At the ML-r²SCAN+rVV10 with HSE06 band edges level, the InAs (110)/TlBiS2 (01-12) heterojunction shows a valence band offset ΔE_v (positive if lower in TlBiS2) of 0.17 eV.
At the ML-r²SCAN+rVV10 level, a-Si14.5Hf10.5Ti6.1Al2.7O66.2 (remark: a learned potential made the glass) shows a modulus of elasticity in tension of 92 GPa.
At the ML-r²SCAN level, MgZn3Cu6Ni4 (#229) shows an incompressibility of 150 GPa.
At the ML-HSEsol level, Sr2AsF (#63) shows a static k value of 15.1.
According to ML-r²SCAN, the Hf–3C-SiC (110) interface has an interface energy of 0.55 J/m².
At the ML-HSE06 + spin-orbit coupling level, AlAs0.3125Sb0.6875/AlAs0.375Sb0.625 on InP(001) (remark: this method failed a lab check) shows a valence band offset ΔE_v (positive if lower in AlAs0.375Sb0.625) of 0.07 eV.
At the ML-r²SCAN level, V2Rh3Ge (Cmmm) shows an incompressibility of 220 GPa.
According to ML-r²SCAN, Ba4Y3TaNb2Ni2O18 (#15) has an effective hole mass of 3.3 mₑ.
According to ML-r²SCAN+rVV10, V3Pt (221) (#223) has a γ_surf of 3.18 J/m².
According to ML-r²SCAN, from the Fermi surface, ScWAs3 (#8) has an average plasma frequency ω_p of 2.54 eV.
At the ML-r²SCAN level, VPd3S6 (#59) shows a predicted band gap of 0.00 eV.
According to ML-r²SCAN, the Na–Te antisite pair in NaRhTe2 (#164) (charge: 0) has a ΔE for site exchange of a nearby atom pair of 3.21 eV.
According to ML-HSE, Ba2Zr2CoSnAs2Rh (#12) has a predicted band gap of 0.00 eV.
According to ML-r²SCAN+rVV10, Mo (110) on TaN (001) (rock salt type) (remark: this method failed a lab check) has an ideal work of separation of 3.81 J/m².
According to ML-r²SCAN, the neutral Se vacancy (VSe) in In2Ge2Se7 (#66) (Se-rich) has a defect formation enthalpy ΔH_f of 1.20 eV.
According to ML-r²SCAN, La2Rh2In (#187) has an E_f of -0.75 eV atom⁻¹.